Pt<sub>2</sub>Ge<sub>3</sub>(100) covered by ThNi<sub>2</sub>(10-10) by ML-r2SCAN+rVV10 (remark: this method failed a lab check) → ideal work of separation 3.93 J m-2
Au<sub>7</sub>Bi<sub>8</sub>Y<sub>6</sub>Rb (I-43d, cubic) by ML-r2SCAN+rVV10 → effective hole mass 1.01 m₀
SnF<sub>4</sub>(001)/TiO<sub>2</sub>(112) [I4<sub>1</sub>/amd] junction by ML-r2SCAN+rVV10 with HSE06 band edges → band offset VBM(SnF<sub>4</sub>) − VBM(TiO<sub>2</sub>) -3.00 eV
Fe3BiO6 (Ia-3) by ML-r2SCAN+U → shear modulus μ 61 GPa
Cd<sub>7</sub>Si<sub>2</sub>HgSe<sub>12</sub> (P6<sub>3</sub>, hexagonal) by ML-r2SCAN+rVV10 → conduction-band effective mass 0.162 m₀
TiZn<sub>2</sub>Se<sub>4</sub> (Pc, monoclinic) by ML-r2SCAN → isotropic average of the lattice thermal conductivity tensor at 300 K without isotopic disorder (phonon Boltzmann equation, r2SCAN meta-GGA) 3.6 W/m-K
C<sub>4</sub>H<sub>3</sub>Br<sub>4</sub>O<sub>4</sub>Rb (P-1, triclinic) by ML-r2SCAN+rVV10 → effective hole mass 6.9 m₀
Mg<sub>5</sub>W (R3, rhombohedral), (01-12) facet by ML-r2SCAN → work function Φ 3.58 eV
CsLaY2F10 (I4/mmm), Mg on Cs's site by ML-HSE06 (remark: further charges may be stable) → (+1/0) level relative to the valence band maximum 7.52 eV
Ir<sub>2</sub>RuO<sub>7</sub> (P-1, triclinic), migration of the O interstitial, path: the easiest by ML-r2SCAN+rVV10 on a learned potential's paths → migration energy 0.85 eV
bilayer AgAlP2Se6 by ML-r2SCAN+rVV10 (remark: this method failed a lab check) → W<sub>sep</sub> 0.257 J m-2
Hg<sub>2</sub>V (P6<sub>4</sub>22, hexagonal), Hg vacancy hopping, path: the easiest by ML-r2SCAN on a learned potential's paths → migration energy 0.33 eV
Pr<sub>8</sub>O<sub>8</sub>Te<sub>3</sub>Se (P4/mmm, tetragonal) by ML-r2SCAN → static dielectric constant 21.1
In<sub>0.625</sub>Al<sub>0.0625</sub>Ga<sub>0.3125</sub>P/InGaAs (62.5% In) heterojunction grown on GaAs(001) by ML-HSE06 + SOC (remark: this method failed a lab check) → band offset VBM(In<sub>0.625</sub>Al<sub>0.0625</sub>Ga<sub>0.3125</sub>P) − VBM(In<sub>0.625</sub>Ga<sub>0.375</sub>As) -0.67 eV
CdMgTe<sub>2</sub> (R3m, rhombohedral), P atom occupying a Te lattice site, Δμ at the growth limit of lowest defect ΔH<sub>f</sub> by ML-r2SCAN+rVV10 with HSE06 band edges (remark: further charges may be stable) → E<sub>form</sub> (E<sub>F</sub> at midgap) 0.61 eV
Mn<sub>4</sub>Ce<sub>4</sub>O<sub>11</sub> (Pm, monoclinic) by ML-r2SCAN+U → bulk elastic modulus 138 GPa
Au(100)/SrIn<sub>2</sub>N<sub>2</sub>(0001) [P6<sub>3</sub>/mmc] by ML-r2SCAN+rVV10 with HSE06 band edges (remark: this method failed a lab check) → Schottky barrier Φ<sub>n</sub> 0.63 eV
amorphous Ge23Bi77 by ML-r2SCAN+rVV10 (remark: a learned potential made the glass) → mass density (ρ) 7.35 g/cm³
In<sub>0.1875</sub>Al<sub>0.125</sub>Ga<sub>0.6875</sub>P/ZnTe heterojunction grown on InAs(001) by ML-HSE06 + SOC (remark: this method failed a lab check) → band offset VBM(In<sub>0.1875</sub>Al<sub>0.125</sub>Ga<sub>0.6875</sub>P) − VBM(ZnTe) 0.07 eV
GaAs/Al<sub>0.6875</sub>Ga<sub>0.3125</sub>As<sub>0.25</sub>P<sub>0.75</sub> heterojunction grown on GaP(001) by ML-HSE06 + SOC (remark: this method failed a lab check) → band offset CBM(Al<sub>0.6875</sub>Ga<sub>0.3125</sub>As<sub>0.25</sub>P<sub>0.75</sub>) − CBM(GaAs) -0.34 eV
BiSn<sub>2</sub>Sc<sub>8</sub>O<sub>19</sub> (Fd-3m, cubic) by ML-r2SCAN → shear modulus μ 74 GPa
amorphous Sn<sub>0.28</sub>Ge<sub>0.22</sub>Sb<sub>0.2</sub>Se<sub>0.3</sub> by ML-r2SCAN with HSE06's shift (remark: a learned potential made the glass; this method failed a lab check) → predicted optical band gap E<sub>g</sub> from the Tauc plot 0.32 eV
ML MoSe<sub>2</sub> supported on ZrSiS by ML-r2SCAN+rVV10 → unrelaxed separation energy per unit area 0.30 J m-2
Zr<sub>3</sub>Y<sub>2</sub>N<sub>6</sub> (C2/m, monoclinic) by ML-HSE06 → predicted bandgap energy 1.47 eV
In<sub>2</sub>N (Cmcm, orthorhombic), (021) facet by ML-PBEsol → work function Φ 4.02 eV
SrV3O7 (Pmmn), (001) surface by ML-r2SCAN+U → ionization energy 3.41 eV
Immm Ti3B4(001) on P6222 CrSi2(10-10) by ML-r2SCAN+rVV10 with HSE06 band edges (remark: this method failed a lab check) → Schottky barrier Φ<sub>n</sub> 1.09 eV
amorphous SiO<sub>2</sub>–HfO<sub>2</sub> dielectric stack incorporating a layer of B–Ra–O with cation fractions of 50% B and 50% Ra by ML-r2SCAN (remark: a learned potential made the glass; this method failed a lab check; the HfO2 is largely crystalline) → V<sub>th</sub> shift -0.931 V
Bi2Te2Se (R-3m) by ML-r2SCAN → electronic part of the relative permittivity (ε<sub>el</sub>) 20.2
AuMg<sub>2</sub>SiS<sub>4</sub> (Cm, monoclinic) by ML-HSE06 → predicted bandgap energy 1.65 eV
Sc4Sb3Te (P63/mmc) by ML-r2SCAN+rVV10 → shear modulus μ 43.6 GPa
SrZnS2 (C2/c), temperature: 300 by ML-r2SCAN+rVV10 → isotropic average of the lattice thermal conductivity tensor at 300 K without isotopic disorder (phonon Boltzmann equation, r2SCAN meta-GGA) 1.88 W/m-K